Values estimated by a neural network for known or invented materials.

ML-r2SCAN, of the electrons alone, at long wavelengths gives aluminum tin vanadium oxide (AlSnVO6) (#149) an optical birefringence of 0.14.